| formula | space group | case | functional | remark | result |
|---|---|---|---|---|---|
| K<sub>2</sub>Rb<sub>3</sub>Li<sub>2</sub>Mn<sub>3</sub>O<sub>8</sub> | P3<sub>1</sub>, #144 | - | ML-hybrid DFT (HSE06) | - | volumetric mass density 3.66 g cm⁻³ |
| KBaY₂MoOsO₁₀ | P2/m | T = 300 K | ML-DFT (r2SCAN) | - | volumetric heat capacity at constant volume 2.45 MJ/(m³ K) |
| Cs<sub>2</sub>SnAs<sub>2</sub>Au<sub>2</sub>O<sub>10</sub> | P1, #1 | - | ML-DFT (r2SCAN) | - | predicted minimum direct band gap 1.97 eV |
| Yb2Bi3 | Immm | - | ML-r²SCAN+rVV10 | - | E<sub>coh</sub> (SOC) 2.84 eV atom⁻¹ |
| BaHf<sub>4</sub>N<sub>6</sub> | C2/m, #12 | at 300 kelvin | ML-DFT (r2SCAN) | - | wavenumber below which vibrational modes carry 90% of the heat current 228 1/cm |
| Sc<sub>3</sub>LuO<sub>6</sub> | R-3, #148 | - | ML-DFT (r2SCAN) | - | Debye temperature θ<sub>D</sub> from the average phonon frequency 689 K |
| SrCaTi<sub>3</sub>FeO<sub>9</sub> | P-1, #2 | at 300 kelvin | ML-DFT (r2SCAN) | - | Λ<sub>median</sub> of heat-carrying phonons 13.7 nm |
| Sc<sub>2</sub>CoZn<sub>16</sub> | I4/mmm, #139 | - | ML-DFT (r2SCAN) | - | ε<sub>2</sub>^inter(2 eV) 23.5 |
| BeCd<sub>2</sub>As<sub>2</sub> | P-3m1, #164 | - | ML-DFT (r2SCAN) | - | E<sub>g</sub> (r2SCAN, no SOC) 0.31 eV |
| TmMn<sub>2</sub>Ge<sub>2</sub> | I4/mmm, #139 | - | ML-DFT (r2SCAN) | 4f moments left out | maximum local magnetic moment 3.41 μB |
| CaCr<sub>2</sub>Ta<sub>2</sub>O<sub>9</sub> | Cmc2<sub>1</sub>, #36 | - | ML-DFT (r2SCAN) | - | maximum effective transverse piezoelectric stress constant of a clamped thin film 1.07 C/m2 |
| La2Pd2SbGe | P-6m2 | - | ML-DFT (r2SCAN) | - | Θ<sub>D</sub> 230 K |